Neither calculated nor measured, every value below is a machine-learned model's estimate of what the named method would find. Some random noise has been added.

For one H atom in place of a host Si atom as a nearest neighbour of Ba on the Si sublattice in Si, surrogate HSE06 gives the defect binding energy (pair and separate parts all uncharged, positive means bound) as 3.2 eV.
Q: What is the surrogate HSE06 pair binding energy for substitutional Be on the Si site in the first coordination shell of the vanadium-on-Ge substitution in SiGe (remark: all defects neutral)? A: 1.04 eV.
Checked the surrogate HSE06 interstitial trapping energy for one Mo atom in an interstitial position bound to the P2V complex in silicon (remark: all defects neutral) and got 2.6 eV.
The surrogate HSE06 value of the pairwise binding energy for an interstitial H atom adjacent to one Bi atom in place of a host Si atom in SiGe, ordered as zinc blende (the real alloy is random) (remark: all defects neutral) is 0.27 eV.
The surrogate HSE06 functional places the defect-pair binding energy for Nb on the Si sublattice with F at an interstitial site as its nearest neighbour in SiGe, ordered as zinc blende (the real alloy is random) (remark: all defects neutral) at about 2.2 eV.
For the stepwise interstitial binding energy for the Sn4V cluster in silicon with a single Cl interstitial attached (remark: all defects neutral), the surrogate HSE06 value is 1.72 eV.
If you need the pair binding energy (neutral charge states, negative if unbound) for a pair of adjacent defects in germanium comprising substitutional W on the Ge site and Hf at a site normally held by Ge, surrogate HSE06 gives 1.1 eV.
For the defect in silicon made by adding H at an interstitial site to the dopant-decorated vacancy B2V (remark: all defects neutral), the incremental interstitial binding energy at the surrogate HSE06 level of theory is about 2.6 eV.
With surrogate HSE06, the neutral-state binding energy for a single Ta interstitial directly beside O at a site normally held by Si in SiGe, ordered as zinc blende (the real alloy is random) is 2.7 eV.
Note on a complex of one vacancy and one N and three Sn on adjoining lattice sites in silicon (remark: all defects neutral): total cluster binding energy with surrogate HSE06 is 4.71 eV.
The entry for Ru at a site normally held by Ge with one Li atom in place of a host Ge atom as its nearest neighbour in germanium records the surrogate HSE06 binding energy (drop in energy from two distant neutral defects to one neutral pair) as 1.3 eV.
Surrogate HSE06 total complex binding energy (summed formation energies of the neutral constituents minus that of the neutral cluster) for a vacancy with two Zn and one B on neighbouring lattice sites in Ge: about 1.7 eV.
Our surrogate HSE06 estimate of the total neutral-cluster binding energy for a dopant-vacancy complex of composition In2AlV in silicon is 4.8 eV.
The surrogate HSE06 number for the binding energy (neutral pair relative to its separate neutral parts, positive if bound) of Pd at a site normally held by Ge paired with S on the Ge sublattice at nearest-neighbour distance in SiGe is 1.42 eV.
Applied to one Sc atom in an interstitial position directly beside S occupying one Ge site in SiGe, ordered as zinc blende (the real alloy is random), surrogate HSE06 gives the defect binding energy (pair and separate parts all uncharged, positive means bound) as 1.6 eV.
